# Values estimated by a neural network for possibly hypothetical materials (not calculations)

Crystal	Symmetry	System	Method	Remark	Result
BiNaTe2(311) slab	Fd-3m	-	ML-r2SCAN+rVV10	-	surface energy 0.44 J/m²
W-doped Pd at 850 K	-	-	ML-r²SCAN	-	free energy of segregation to grain boundaries -0.14 eV
LaPt5 contact to ZnS(110)	-	-	ML-r2SCAN with HSE06 band edges	this method failed a lab check	electron barrier 1.57 eV
Mg3Ir10O4	R-3m	-	ML-r2SCAN+rVV10	-	shear modulus 109 GPa
Re	P63/mmc	dilute limit of Hf doping	ML-r²SCAN	-	heat of solution from its element 0.28 eV
amorphous GeO2-Sc2O3-ZrO2 (26.1 mol% ZrO2 and 24.2 mol% Sc2O3, balance GeO2)	-	-	ML-r2SCAN+rVV10	a learned potential made the glass	density 4.44 g/cm³
huntite-type TbGa3B4O12	-	B on the Ga site (B_Ga)	ML-r2SCAN with HSE06 band edges	further charges may be stable; 4f levels left out	transition level above valence band (0/-1) 6.03 eV
amorphous Si0.53Ta0.28Zr0.19O1.09N0.7	-	-	ML-r2SCAN+rVV10	a learned potential made the glass	Young's modulus 126 GPa
Ag(001) in contact with rock salt-type VN(110)	-	-	ML-r2SCAN+rVV10	this method failed a lab check	work of separation 1.95 J/m²
junction between β-(Al0.125Ga0.875)2S3 and β-AlGaO3 on β-Al0.25Ga1.75O3(−201)	-	-	an ML model of a dielectric-dependent hybrid + SOC	this method failed a lab check	electron barrier from the first layer into the second 0.78 eV
VRh2Si	Fm-3m	neutral vacancy on the Rh sublattice (v_Rh), rhodium chemical potential at its upper limit	ML-r²SCAN	-	formation energy 0.88 eV
AlPt2Ca2	Immm	-	ML-r²SCAN	-	plasma frequency 4.80 eV
LaB2(21-30) slab	P6/mmm	-	ML-r2SCAN+rVV10	-	work function 2.36 eV
Hf4Ta2Cr2C	Pmmn	-	ML-PBEsol + SOC	-	resistivity at 300 K 119 μΩ cm
PdSn3 contact to AlGaAs2(110)	-	-	ML-r2SCAN with HSE06 band edges	this method failed a lab check	electron barrier 1.04 eV
V2SrO6(010) slab	Pbam	-	ML-r²SCAN	-	ionization potential 7.09 eV
amorphous As29Ge16Se55	-	-	ML-r2SCAN+D3	a learned potential made the glass	formation energy -0.08 eV/atom
Re(0001) in contact with rock salt-type KCl(001)	-	-	ML-r2SCAN+rVV10	this method failed a lab check	work of separation 0.43 J/m²
Ga2Ba2O5	Ima2	Ba–Ga exchange defect, charge: 0	ML-r²SCAN	-	energy to exchange two nearby atoms 3.33 eV
SnZnO3	R-3	vanadium on the Zn site	ML-r2SCAN with HSE06 band edges	further charges may be stable	transition level above valence band (+1/0) 3.21 eV
SiS2	I-42d	(100) surface	ML-r2SCAN+rVV10	-	surface energy 0.78 J/m²
C14H16N2O4	Pc	-	ML-r2SCAN+rVV10	-	predicted band gap 3.07 eV
amorphous Se61Sb29Ge10	-	-	ML-HSE	a learned potential made the glass	predicted gap without tail states 2.06 eV
hexagonal DyH3(0001) slab	-	-	ML-r²SCAN	-	surface energy 0.65 J/m²
Hf8Mn7Fe8Rh	R3m	-	ML-r²SCAN	-	shear modulus 86 GPa
Ni2LaSrO6(110) slab	Fm-3m	-	ML-r²SCAN	-	surface energy 1.28 J/m²
Pt3Sn(111)/single-layer ZrS3 junction	-	-	ML-r2SCAN+rVV10 with HSE06 band edges	this method failed a lab check	electron barrier 0.22 eV
amorphous Zr0.79Al0.21O1.11N0.52	-	-	ML-r²SCAN	a learned potential made the glass	static dielectric constant 24.3
amorphous SiO2-TiO2-Al2O3 (34.8 mol% TiO2 and 8.7 mol% Al2O3, balance SiO2)	-	-	ML-HSE	a learned potential made the glass	predicted gap with tail states 4.47 eV
junction between SiGe (Ge content 62.5%) and Si on Si0.28125Ge0.71875(001)	-	-	ML-HSE06 + SOC	this method failed a lab check	electron barrier from the first layer into the second -0.57 eV
trigonal Ag2BaS2(0001) deposited on tetragonal Ca2ZnN2(001)	-	-	ML-r2SCAN+rVV10 with HSE06 band edges	-	valence offset (film less substrate) -1.40 eV
CaBiMnO5	R32	-	ML-r2SCAN+U	-	hole mass 3.2 m_e